| formula | space group | case | functional | remark | result |
|---|---|---|---|---|---|
| ZrZn2 on SiGe(001) | - | - | ML-r2SCAN with HSE06 band edges | this method failed a lab check | Schottky barrier Φn 0.46 eV |
| β-AlxIn1−xGaO3 (x = 0.5)–β-(AlxGa1−x)2O3 (x = 0.25) heterointerface, (−201) orientation, at the in-plane lattice constant of β-In0.25Ga1.75O3 | - | - | an ML model of a dielectric-dependent hybrid+SOC | this method failed a lab check | conduction band offset Ec(β-Al0.5Ga1.5O3) − Ec(β-Al0.5In0.5GaO3) 0.12 eV |
| C2/m As2Te3(001) on C2/c Nb2O5(100) | - | - | ML-r2SCAN+rVV10 with HSE06 band edges | - | valence band offset Ev(As2Te3) − Ev(Nb2O5) 3.60 eV |
| Cs2IBr5 | P21/m | (001) surface | ML-r2SCAN | - | valence band maximum below the vacuum level 6.07 eV |
| ruthenium diboride/diamond(110) | - | - | ML-r2SCAN with HSE06 band edges | this method failed a lab check | Schottky barrier Φn 4.54 eV |
| ErSb on ZnS(001) | - | - | ML-r2SCAN | - | γ_int -0.60 J m⁻² |
| Ti3Sb/SiGe(100) | - | - | ML-r2SCAN | - | γ_int 0.15 J m⁻² |
| Zr3Se2S4 | C2/c | - | ML-r2SCAN+rVV10 | - | estimated energy band gap 0.95 eV |
| Zr6MnIn2 | P-62m | - | ML-r2SCAN | - | modulus of rigidity (G) 44.1 GPa |
| melt-quenched amorphous In23.4Zn11.5Sn4.1Ge2.1O58.9 | - | - | ML-r2SCAN | a learned potential made the glass | static relative permittivity 15.1 |
| ruthenium dioxide/β-Ga2O3(100) | - | - | ML-r2SCAN with HSE06 band edges | this method failed a lab check | Schottky barrier Φn 1.75 eV |
| Zn16GeSi7O32 | I-4 | - | ML-r2SCAN | without LO-TO splitting | highest optical phonon frequency at Γ 968 cm^-1 |